Surrogate-model predictions

Within surrogate r²SCAN+rVV10, a Ti(0001)/B6As(0001) junction (remark: this method failed a lab check: work of separation) is found to have an ideal work of separation (W_sep) of 5.2 J/m². Within surrogate r²SCAN+rVV10, a PrCd(100)/Sc3InN(100) junction is found to have an ideal work of separation (W_sep) of 1.94 J/m².